Machine-learning estimates, not calculations

zinc-blende CdTe, As on Te's site next to interstitial Fe by ML-HSE06 (remark: shallow levels aren't counted) => +1/0 charge-state transition energy above the VBM 0.77 eV
θ-Al2O3, complex of fluorine on the oxygen site and an extra, interstitial cobalt atom by estimated HSE06 => charge-conserving binding energy for F_O(-1) + Co_i(0) → F_O–Co_i(-1) 1.27 eV
wurtzite GaN (space group P63mc), nearest-neighbor pair of substitutional Hf on the Ga sublattice and substitutional As on the N sublattice by ML-predicted HSE06 => binding energy with the Fermi level at mid-gap -0.17 eV
β-Ga2O3 (space group C2/m), Mg at a Ga site paired with a P atom occupying an O site by ML-HSE06 (remark: shallow levels aren't counted) => +5/+4 level, VBM-referenced 0.82 eV
zinc-blende GaP (space group F-43m), complex of substitutional Mo on the Ga site and an extra O atom between lattice sites at nearest-neighbour separation by estimated HSE06 (remark: shallow levels aren't counted) => energy of the 0/-1 transition above the valence band top 1.72 eV
tetragonal zirconia, diffusion of interstitial vanadium, q = +3 by ML-HSE06 => migration barrier 2.36 eV
wurtzite AlN (space group P63mc), As on N's site next to interstitial Cl by ML-HSE06 (remark: shallow levels aren't counted) => +3/+2 thermodynamic level (from VBM) 0.37 eV
quartz-type GeO2, Y in place of one Ge atom beside Mg on the Ge site by estimated HSE06 (remark: shallow levels aren't counted) => ε(+1/0) referenced to the valence band edge 1.57 eV